Rough figures, taken from calculations and perturbed at random

wurtzite aluminium nitride, Al-site Ca paired with the H interstitial; approximate HSE06; pair binding energy (positive means attraction) for Ca_{Al}[-1] + H_{i}[+1] → (Ca_{Al}-H_{i})[0] 1.67 eV